Surrogate-model predictions

ML-predicted r2SCAN+rVV10 predicts that IrGe(001) [Pnma]/HgIn(10-14) [R-3m] has an ideal work of separation (W_sep) of 1.88 J/m².
ML-predicted r2SCAN+rVV10 gives CoPt(101) [P4/mmm]/Mg3Sb2(10-11) [P-3m1] (remark: this method failed a lab check: work of separation) an ideal work of separation (W_sep) of 1.84 J/m².
ML-predicted r2SCAN+rVV10 gives R-3m MoB2(01-12) on P6/mmm VB2(10-12) an ideal work of separation (W_sep) of 3.74 J/m².
ML-predicted r2SCAN+rVV10 predicts that Fd-3m Bi2Ir2O7(111) on Im-3m Li(110) has an ideal work of separation (W_sep) of 3.26 J/m².
ML-predicted r2SCAN+rVV10 predicts that Pb(100) [Fm-3m]/ScAl3(111) [Pm-3m] has an ideal work of separation (W_sep) of 1.34 J/m².
ML-predicted r2SCAN+rVV10 gives Mo3Al2C(100) [P4_132]/TiSi2(001) [Cmcm] an ideal work of separation (W_sep) of 3.45 J/m².
ML-predicted r2SCAN+rVV10 predicts that Nb2Se9(001) [P-1]/Ga2O3(100) [C2/m] has an ideal work of separation (W_sep) of 0.21 J/m².
ML-predicted r2SCAN+rVV10 predicts that Fm-3m Ni(111) on P4mm PbTiO3(210) (remark: this method failed a lab check: work of separation) has an ideal work of separation (W_sep) of 1.62 J/m².